Compound  Symmetry  Method  Remark  Result
Nb(110)–C-terminated WC(0001) interface  -  ML-r2SCAN+rVV10  this method failed a lab check  work of separation (WoS) 6.6 J/m²
Sr₄Sb₆O₁₉  I23  ML-r2SCAN  -  incompressibility 98 GPa